Estimated by a model fitted to DFT

compound & theory & remark & work per unit area to separate the interface into two free surfaces [J/m^2] \\
\hline
P6_3mc AlN(10-10)/Imma BaPbO3(110) interface & estimated r²SCAN+rVV10 & - & 2.1 \\
F-43m NbRuSb(110) on I-42m Cu2CdGeTe4(110) & estimated r²SCAN+rVV10 & - & 1.6 \\
Im-3m Cr(110)/F-43m GaAs(100) interface & estimated r²SCAN+rVV10 & this method failed a lab check: work of separation & 2.5 \\
P6_3/m Si3N4(0001)/R-3m CdCl2(0001) interface & estimated r²SCAN+rVV10 & - & 0.3 \\
I4/mmm MoSi2(110) on I-42m Cu2CdSnS4(001) & estimated r²SCAN+rVV10 & this method failed a lab check: work of separation & 1.3 \\
P63/mmc MoSe2(0001) on R-3m TlSbTe2(0001) & estimated r²SCAN+rVV10 & - & 0.3 \\
Fm-3m Cu(111)/I4/mmm TiH2(101) interface & estimated r²SCAN+rVV10 & - & 2.3 \\
Fm-3m Cu(110)/P4/mbm V3B2(100) interface & estimated r²SCAN+rVV10 & - & 4.3 \\